F6 K1 Tl1 Zn1 in P2₁ by ML-DFT-r2SCAN (remark: without LO-TO splitting) → highest zone-center phonon 496 cm⁻¹
Cu1 O8 Pt3 in R-3m by ML-DFT-HSE06 → predicted band gap 0.00 eV